Estimated by a model fitted to DFT

compound  functional  remark  work of separation W_sep [J m⁻²]
4H SiC (0001)B/orthorhombic OsP2 (001) junction  surrogate r2SCAN+rVV10  -  4.08
tetragonal Ta2B (211)/tetragonal BaNb4O6 (100) junction  surrogate r2SCAN+rVV10  -  3.34
R-3m Bi(0001) on P-3m1 SrMg2As2(0001)  surrogate r2SCAN+rVV10  this method failed a lab check: work of separation  0.55
cubic ScPtSb (110)/tetragonal AlGaAs2 (100) [zincblende (110)] junction  surrogate r2SCAN+rVV10  -  1.33
cubic SrO (100)/wolframite InNbO4 (110) junction  surrogate r2SCAN+rVV10  -  1.03
γ-AgI (110)/tetragonal InGaSb2 (112) [zincblende (110)] junction  surrogate r2SCAN+rVV10  -  0.67
F-43m AlAs(110) on R-3m RbHoSe2(0001)  surrogate r2SCAN+rVV10  -  0.16
C15 ScNi2 (100)/hexagonal Hf2S (0001) junction  surrogate r2SCAN+rVV10  -  3.86
bcc Nb (110)/cubic ZrB12 (110) junction  surrogate r2SCAN+rVV10  -  4.92
cubic HfW2 (111)/bcc Ra (110) junction  surrogate r2SCAN+rVV10  -  2.03
monoclinic Ni3Sn4 (001)/orthorhombic Zn2SnO4 (001) [spinel (100)] junction  surrogate r2SCAN+rVV10  this method failed a lab check: work of separation  1.37
Pnma GeS(100) on Fd-3m C(110)  surrogate r2SCAN+rVV10  -  2.04
cubic V3Sb (110)/antiperovskite Ti3InN (110) junction  surrogate r2SCAN+rVV10  -  4.8
C2/m CuAl(001) on Amm2 BaTiO3(100)  surrogate r2SCAN+rVV10  this method failed a lab check: work of separation  2.33
CuAu(101) on Pt-ended PtCoO2(0001) (delafossite structure)  surrogate r2SCAN+rVV10  this method has passed no lab check, and failed one on pairs that react  4.22
cubic Cu3TaSe4 (110)/cubic Ge (110) junction  surrogate r2SCAN+rVV10  -  0.94